Estimates for ideal, clean interfaces

formula & functional & remark & interfacial work of separation [J m-2] \\
\hline
NbRu(111) [P4/mmm] with a Mn$_2$Au(001) [I4/mmm] overlayer & ML-predicted r²SCAN+rVV10 & - & 4.06 \\
barium(110) bonded to indium tantalate (010) & ML-predicted r²SCAN+rVV10 & this method failed a lab check: a work of adhesion's change between two substrates & 2.25 \\
cadmium telluride (110) [F$\bar{4}$3m] with a cadmium metaarsenate (10$\bar{1}$1) [P$\bar{3}$1m] overlayer & ML-predicted r²SCAN+rVV10 & - & 0.45 \\
Immm Nb3B4(001) on Fm-3m NiSi2(111) & ML-predicted r²SCAN+rVV10 & - & 3.97 \\
tin dioxide (110) [P4$_2$/mnm] with a MgAg(110) [Pm$\bar{3}$m] overlayer & ML-predicted r²SCAN+rVV10 & this method failed a lab check: work of separation & 1.96 \\
calcium magnesium nitride (10$\bar{1}$1) [P$\bar{3}$m1] with a vanadium phosphide (10$\bar{1}$0) [P6$_3$/mmc] overlayer & ML-predicted r²SCAN+rVV10 & this method failed a lab check: work of separation & 0.83 \\
Fm-3m Rh(110) on R-3m RbErS2(10-11) & ML-predicted r²SCAN+rVV10 & this method failed a lab check: work of separation & 1.4 \\
magnesium silicide (111) [Fm$\bar{3}$m] with a magnesium(0001) [P6$_3$/mmc] overlayer & ML-predicted r²SCAN+rVV10 & this method failed a lab check: work of separation & 0.82 \\